# Approximate values from a learned model for known or invented materials

CdSb₂ [I4₁/amd, No. 141]; ML-HSE06; estimated band gap: 0.00 eV
F₅OTl₂W [I4mm, No. 107]; ML-r2SCAN+U (remark: without LO-TO splitting); highest zone-center phonon frequency: 900 cm-1
melt-quenched amorphous Te₀.₃₇Pb₀.₃₂Bi₀.₂₃Hf₀.₀₈Ox; ML-r2SCAN (remark: a learned potential made the glass); static dielectric constant: 21.1
melt-quenched amorphous Zr₀.₅₅Ta₀.₄₅Ox; ML-r2SCAN (remark: a learned potential made the glass); static dielectric constant: 21.6
Pt(111)/Zr-terminated Zr₂SnC(0001) interface; ML-r2SCAN+rVV10 (remark: this method failed a lab check); work of separation: 5.87 J/m²
Ir₂MgZn₄ [P4₂/mnm, No. 136], neutral vacancy on the zinc sublattice, Zn-rich; ML-r2SCAN; formation energy: 1.39 eV
In₈KNa₇Se₁₆ [I4/mcm, No. 140]; ML-r2SCAN; shear modulus: 14.5 GPa
ErAu/SiGe(001) interface; ML-r2SCAN with HSE06 band edges (remark: this method failed a lab check; 4f levels left out); electron barrier: 0.31 eV
CPtZr₃ [Imma, No. 74], (010) surface plane; ML-r2SCAN; surface energy: 2.09 J/m2
melt-quenched amorphous silicon boron strontium oxynitride (Si₀.₆₁B₀.₂₇Sr₀.₁₂O₀.₇₃₂N₀.₆₇₅); ML-r2SCAN (remark: a learned potential made the glass); static dielectric constant: 6.88
melt-quenched amorphous Hf₀.₄₆Ta₀.₃Si₀.₂₄Ox; ML-r2SCAN with HSE06's shift (remark: a learned potential made the glass; this method failed a lab check); estimated Tauc gap: 5.08 eV
Ag₂BaCo₃ [Cmcm, No. 63]; ML-r2SCAN; phonon-limited resistivity at 300 K: 39.3 μΩ cm
CoCuHfS₄ [Imma, No. 74], manganese at the cobalt position, at the allowed chemical potentials that minimize its formation energy; ML-r2SCAN+rVV10 with HSE06 band edges (remark: further charges may be stable); formation energy with Fermi level in mid gap: 0.02 eV
GeNa₂Se₃ [P2₁/c, No. 14]; ML-r2SCAN+rVV10; mean lattice thermal conductivity with one isotope of each element at 300 K by the Boltzmann equation in r2SCAN: 0.69 W/(m K)
O₁₂Si₃V₂Y₂ [C2/c, No. 15]; ML-r2SCAN+U+rVV10; formation energy: -3.25 eV/atom
Ge₈Ni₃Pt₃Y₄Zn₂ [I4/mmm, No. 139]; ML-r2SCAN; shear modulus: 48.4 GPa